Machine-learning estimates for materials that may not exist (not first-principles results).

When CaLaCuAu (F-43m) is calculated with ML-r2SCAN, the shear modulus is 21 GPa.

When Ag₂BaO₄ (I4₁/a) (300 K) is calculated with ML-r2SCAN, the lattice thermal conductivity without isotope scattering is 10 W/m-K.

When barium in silver at 550 K is calculated with ML-r2SCAN, the free energy of solute segregation to grain boundaries is -1.4 eV.

When a film of K(110) on diamond-structured C(111) is calculated with ML-r2SCAN+rVV10 (remark: this method failed a lab check), the W_sep is 0.7 J m⁻².

When Cu₂₃Yb₆ (Fm3̄m) is calculated with ML-r2SCAN, the ω_p is 3.1 eV.

We ran ML-r2SCAN on WMo₂Tm₂O₁₂ (P4₁) and found that its electron band mass is 5 m_0.

When CaPt2Ti4 (I4/mmm) is calculated with ML-r2SCAN, the ω_p is 2.8 eV.

When LaTiSb2 (R-3m) is calculated with ML-r2SCAN+rVV10, the predicted E_gap is 0.0 eV.

When N_S in UNpBa₂Rb₂S₈ (Pnma) is calculated with ML-HSE06 (remark: further charges may be stable), the (-1/0) defect level above the top of the valence band is 0.9 eV.

We ran ML-r2SCAN on Au₄Sn₂ScZr (Pmmn) and found that its ω_p is 3.8 eV.

We ran ML-r2SCAN on a learned potential's paths on In migration by the interstitial mechanism in InAl5P (P4/mmm) (path: the easiest) and found that its E_mig is 0.3 eV.

When the (215) surface of CrPt6Zn (P4/mmm) is calculated with ML-r2SCAN, the workfunction is 5.0 eV.

When Mg₃Cs₂GeP₄ (C222) is calculated with ML-r2SCAN+rVV10, the effective mass of holes is 1.0 m_0.

When a film of Cu(001) on Ca-terminated CaSnO₃(010) is calculated with ML-r2SCAN+rVV10 with HSE06 band edges, the E_c − E_F at the interface is 0.6 eV.

We ran ML-r2SCAN on a learned potential's paths on Ba migration by the interstitial mechanism in BaInFeO4 (R3m) (charge: 2, path: the easiest) and found that its E_mig is 0.6 eV.

When glassy Hf₀.₈₅Al₀.₁₅O₁.₉₃ is calculated with ML-r2SCAN (remark: a learned potential made the glass), the static relative permittivity is 18.